Surrogate-model predictions

formula  functional  work of separation [J/m²]
Pm-3m Ba3SnO(111)/I4/m Nb5Te4(100)  ML-predicted r2SCAN+rVV10  0.83
I41/amd Mg2NF(101)/F-43m SiGe(110)  ML-predicted r2SCAN+rVV10  0.76
Pm-3m ErMg(111)/Fm-3m Co(110)  ML-predicted r2SCAN+rVV10  3.35
6H SiC(0001)B/I41/amd CaCrO4(110)  ML-predicted r2SCAN+rVV10  1.68